Approximate values: calculated results with some random noise added.

At the approximate HSE06 level, the band offset shift (In₀.₅Ga₀.₅P − GaAs) for Bi in place of As or P at the interface of In0.5Ga0.5P on GaAs(001) (1.56×10¹⁴ per cm²) is -0.03 eV.
Our approximate HSE06 estimate of the interfacial segregation energy relative to bulk Al₀.₅Ga₀.₅As for substitutional Sb on the As site at the Al₀.₅Ga₀.₅As/GaAs(001) interface (1.56·10¹⁴ at./cm²) is about -0.1 eV.
Method: approximate HSE06; property: metastable charge-state transition level (+1/0) referenced to the VBM; structure: a complex of niobium incorporated on the zirconium sublattice and germanium incorporated on the zirconium sublattice in m-zirconium(IV) oxide; value: 3.79 eV.
Density functional theory with approximate HSE06 puts the complex binding energy (positive means attraction) for (Sc_Si–V_C)× from Sc_Si′ + V_C• for a complex of the carbon vacancy and scandium incorporated on the silicon sublattice in 4H-carborundum (P6₃mc) at about 2.4 eV.
Approximate r2SCAN+rVV10 with HSE06 band edges VBO (Si₃Ge relative to PrScO₃) for a film of tetragonal Si₃Ge (112) [diamond structure (110)] on orthorhombic PrScO₃ (100) (remark: 4f levels left out): 3.53 eV.
The approximate r2SCAN result for the migration barrier in the (0 0 1) plane of Hf migration by the interstitial mechanism in YOF (R-3m, rhombohedral, charge +2, unpaired electrons: 2) (remark: If the spin changes on the way, to 0 unpaired electrons, the barrier in r2SCAN could be as low as 3.91 eV) is 4.04 eV.
In the approximate r2SCAN description of F on O's site next to F on O's site in ZrSiO4 (I41/amd), the energy of the lowest-lying structure found with net charge +2 and pair distance 4.93 Å, referenced to the closest pair is 0.0 eV.
The short answer is that the approximate r2SCAN+rVV10 rigid work of separation for ML BiOCl supported on Mo (111) (remark: the sheet didn't stay whole) is 1.05 J m-2.
We report the approximate HSE06 migration barrier for 3D diffusion for indium diffusing interstitially in diamond-cubic germanium (Fd3̄m, singly positive) as about 1.23 eV.
Our approximate r2SCAN estimate of the upper bound on the 3D migration barrier for V_O-mediated C_O diffusion in monoclinic hafnium(IV) oxide (P2₁/c, net charge 0) is 3.0 eV.
For a complex of the gallium vacancy and silicon incorporated on the antimony sublattice in zinc-blende gallium(III) antimonide (remark: Si_Sb–v_Ga can rearrange into a lower defect), approximate HSE06 gives the complex binding energy (positive means attraction) for neutral defects as 0.46 eV.
Next is O-terminated diamond (110) covered by TaPd₃ (remark: this method failed its lab check), where approximate r2SCAN with HSE06 band edges puts the barrier height ΦBn at about 2.7 eV.
